compound; symmetry; functional; remark; result
melt-quenched amorphous Ge52Se16Te32; -; an ML model of a learned potential; -; ρ 5.14 g/cm3
P21/c Ba3As14(001) on R-3c Al2O3(01-12); -; ML-r2SCAN+rVV10 with HSE06 band edges; -; valence-band edge of Ba3As14 above that of Al2O3 2.62 eV
cubic Co2NbAl(110) slab; Fm-3m; ML-r²SCAN; -; workfunction 4.50 eV
monoclinic molybdenum ditelluride (001)/trigonal silica(10-10); -; ML-r2SCAN+rVV10 with HSE06 band edges; this method failed a lab check; Schottky barrier Φn 3.22 eV